According to ML-r²SCAN+rVV10 with HSE06 band edges, P-3m1 SrZn2P2(0001) on R-3m RbYS2(11-20) has a valence band offset (SrZn2P2 relative to RbYS2) of 1.59 eV.

At the ML-r²SCAN+rVV10 with HSE06 band edges level, NaBr (100)/Si (111), fit 2 shows a valence band offset (NaBr relative to Si) of -3.30 eV.